These calculated values have been blurred a little, so none is exact

Task: estimate the approximate hybrid DFT (HSE06) result for substitutional Sc on the Hf site neighboring substitutional N on the O site in polar orthorhombic hafnium oxide (Pca21, No. 29) (remark: the host may rearrange around N_O–Sc_Hf(+4); N_O–Sc_Hf(+4) may not be converged; the host may rearrange around N_O(+7); N_O(+7) may not be converged; the host may rearrange around Sc_Hf(+1)).
Answer: binding energy (Fermi level at the host's own trapped hole's level, isolated defects minus complex) 0.73 eV

Task: estimate the approximate hybrid DFT (HSE06) result for interstitial C neighboring substitutional Ge on the Si site in 4H-silicon carbide (P63mc, No. 186).
Answer: binding energy (Ge_Si (q = 0) + C_i (q = 0) → (Ge_Si-C_i) (q = 0), isolated defects minus complex) -0.1 eV